Estimates, from a fitted model

For each compound: ML-estimated mean atomic volume [Å³ per atom]; ML-estimated formation enthalpy [eV/atom]
ThAg [P4/mmm]: 25.2 -0.15
Mo0.96Np0.04F6: 14.66 -2.52
USbCu: 22.0 -0.45
CuU2O4 [Fdd2]: 13.88 -3.04
SnPa: 26.2 -0.42
Re3Th2O11: 12.73 -2.62
Cu4Pu3B4: 13.67 -0.31
UCrKS3: 23.4 -1.50
LuNd2PoClO6: 16.21 -2.97
InU6Na9Te24 [Pm-3m]: 32.1 -0.89
Ba0.4Sr0.3Ca0.3U0.02Mo0.98O4: 14.83 -2.67
Pa3Ho2La3Ba6O21: 17.11 -3.64
U3As4C20N4O22: 17.92 -0.95
CsPaAg2O4: 17.79 -2.05
U2Ta2Cs4O13: 17.67 -3.02
Rb5ThF9: 21.4 -3.48
Pd2Np: 18.50 -0.65
Ag4Tl3US6: 23.4 -0.55
PtInTh: 23.0 -1.02